Machine-learning estimates for materials that may not exist (not first-principles results).

- Bi$_{2}$GeTe$_{4}$(0001) with a Sr$_{2}$TiO$_{4}$(001) overlayer: ML-r2SCAN+rVV10 (remark: this method failed a lab check) separation work 0.33 J m⁻²
- ferroelectric orthorhombic ZrO$_{2}$(210)/CuAlS$_{2}$(110) interface: ML-r2SCAN+rVV10 with HSE06 band edges VBM of the film relative to the substrate -2.85 eV
- LaTiIr$_{2}$Al (I$\bar{4}$m2, no. 119), (100) face: ML-RPBE RPBE adsorption energy of H -0.55 eV
- Pb$_{2}$ZrHfO$_{6}$ (R3m, no. 160), Ni$_\text{Hf}$: ML-r2SCAN with HSE06 band edges (remark: further charges may be stable) charge-state transition level (−1/0) referenced to the VBM 1.02 eV
- SrLaAlTcO$_{6}$ (Pmma, no. 51), (001) face: ML-DFT-r2SCAN γ$_{surf}$ 1.50 J m⁻²
- Pd7B3 (P63mc), (10-10) surface: ML-r2SCAN+rVV10 γ$_{surf}$ 1.90 J m⁻²
- Co$_{2}$Sn$_{3}$Se$_{3}$ (R$\bar{3}$, no. 148): ML-r2SCAN and r2SCAN+rVV10 static dielectric constant ε$_{0}$ 27.7
- Ca$_{2}$Be$_{9}$Hg$_{3}$GeO$_{16}$ (Pbam, no. 55), Ca vacancy (V$_\text{Ca}$) diffusion, ion charge: 2, path: the easiest: ML-r2SCAN on a learned potential's paths E$_{m}$ 1.87 eV
- monolayer PtSe$_{2}$/Sb(0001) interface: ML-r2SCAN+rVV10 with HSE06 band edges (remark: this method failed a lab check) n-type Schottky barrier 0.41 eV
- BaSiF6 (R-3m), O on F's site: ML-DFT-HSE06 (remark: further charges may be stable) charge-state transition level (−1/0) referenced to the VBM 4.38 eV
- In$_{2}$O$_{3}$(110) with a Cu$_{2}$CdSnS$_{4}$(001) overlayer: ML-r2SCAN+rVV10 (remark: this method failed a lab check) separation work 0.92 J m⁻²
- FeBi$_{3}$O$_{6}$ (R3, no. 146): ML-r2SCAN+U, with PBEsol+U's ε∞ static dielectric constant ε$_{0}$ 45.3